| Formula | Space group | System | Functional | Remark | Result |
|---|---|---|---|---|---|
| SrTiSi2O7 | C2 | temperature: 300 | ML-DFT-r2SCAN | - | average lattice thermal conductivity κL at 300 K without isotope scattering (Boltzmann transport equation, r2SCAN) 4.7 W/m·K |
| beryllium (0001) in contact with scandium phosphate (100) (zircon type) | - | - | ML-r2SCAN+rVV10 | this method failed a lab check | separation work 0.52 J m⁻² |
| amorphous SiO2/HfO2 with an oxide layer of 75% Sc and 25% Sr | - | - | ML-DFT-r2SCAN | a learned potential made the glass; this method failed a lab check; the HfO2 is largely crystalline | threshold-voltage change (ΔVTH) -0.453 V |
| non-crystalline Na21.9Si15.9B7.7O54.4 | - | - | ML-r2SCAN+rVV10 | a learned potential made the glass | volumetric mass density 2.35 g/cm3 |
| scandium trialuminide (111) in contact with tantalum pentoxide (100) (B-type pentoxide type) | - | - | ML-r2SCAN+rVV10 | this method failed a lab check | separation work 1.19 J m⁻² |
| Ta2Si3As(101) slab | P2_1/m | - | ML-DFT-r2SCAN | - | electron work function 4.77 eV |
| calcium ruthenium oxide CaRuO3 | R-3m | (10-11)-oriented surface | ML-RPBE | - | E_ads(N) from RPBE 0.69 eV |
| non-crystalline Ta16.1Si9Ti3.4Y2.5O68.9 | - | - | an ML model of a learned potential | - | volumetric mass density 5.13 g/cm3 |
| potassium cobalt fluoride K3CoF6 | P2_1/c | - | ML-r2SCAN+U | - | estimated band gap Eg 2.90 eV |
| rubidium lithium sulfide RbLiS | Pnma | Li–Rb exchange defect, charge: 0 | ML-r2SCAN+rVV10 | - | energy required to interchange two atoms on nearby lattice sites 1.67 eV |
| Sc3Ti2Zn3 | Immm | - | ML-DFT-r2SCAN | - | bulk modulus B 86 GPa |
| Li4AlSnAuSe6 | C2/c | - | ML-r2SCAN+rVV10 | - | bulk modulus B 33.4 GPa |
| indium phosphide/Cd0.75Hg0.25S, (001) orientation, at the in-plane lattice constant of ZnTe | - | - | ML-HSE06+SOC | this method failed a lab check | VBM of InP relative to Hg0.25Cd0.75S 0.61 eV |
| intermetallic Sc3Ni4(112) slab | I4/mmm | - | ML-DFT-r2SCAN | - | surface energy σ 1.63 J m⁻² |
| In0.8125Ga0.1875As0.5625P0.4375/AlAs on In0.9375Ga0.0625P(001) | - | - | ML-HSE06+SOC | this method failed a lab check | CBM of AlAs relative to In0.8125Ga0.1875As0.5625P0.4375 0.54 eV |
| lithium lead tungsten fluoride LiPbWF8 | I-4 | - | ML-r2SCAN+U+rVV10 | - | electron effective mass 7.6 m_e |